Predictions of a model fitted to DFT for materials that may not exist (not first-principles results).

triclinic ZnAl$_2$SeS$_3$ (No. 1), neutral sulfur monovacancy, S-rich limit by ML-r2SCAN -> defect formation enthalpy ΔH$_f$ 3.74 eV
monoclinic MnIrO$_4$ (No. 7), neutral oxygen monovacancy, O-rich limit by ML-r2SCAN -> defect formation enthalpy ΔH$_f$ 3.06 eV
monoclinic Th$_2$W$_2$C$_3$ (No. 12), neutral carbon monovacancy, C-rich limit by ML-r2SCAN -> defect formation enthalpy ΔH$_f$ 1.87 eV
monoclinic Cu$_3$TiGa$_4$ (No. 12), neutral gallium monovacancy, Ga-rich limit by ML-r2SCAN -> defect formation enthalpy ΔH$_f$ 0.91 eV
triclinic Ge$_4$Se$_3$O (No. 2), neutral oxygen monovacancy, O-rich limit by ML-r2SCAN+rVV10 -> defect formation enthalpy ΔH$_f$ 3.37 eV
trigonal KY$_2$SbS$_2$ (No. 164), neutral sulfur monovacancy, S-rich limit by ML-r2SCAN -> defect formation enthalpy ΔH$_f$ 4.92 eV
orthorhombic Zr$_2$Ti$_2$In$_3$ (No. 65), neutral zirconium monovacancy, Zr-rich limit by ML-r2SCAN -> defect formation enthalpy ΔH$_f$ 2.08 eV
rhombohedral Cu$_3$MgFe$_2$O$_8$ (No. 166), neutral magnesium monovacancy, Mg-rich limit by ML-r2SCAN+U -> defect formation enthalpy ΔH$_f$ 7.11 eV
monoclinic Hf$_6$PtC$_4$ (No. 12), neutral hafnium monovacancy, Hf-rich limit by ML-r2SCAN+rVV10 -> defect formation enthalpy ΔH$_f$ 5.27 eV
PrP3O9·5H2O (P-1), neutral O vacancy, O-rich by ML-r2SCAN -> defect formation enthalpy ΔH$_f$ 3.41 eV
monoclinic Ba$_3$Ga$_3$N$_5$ (No. 15), neutral nitrogen monovacancy, N-rich limit by ML-r2SCAN -> defect formation enthalpy ΔH$_f$ 1.94 eV
orthorhombic La$_2$MgCo$_4$ (No. 65), neutral magnesium monovacancy, Mg-rich limit by ML-r2SCAN -> defect formation enthalpy ΔH$_f$ 1.20 eV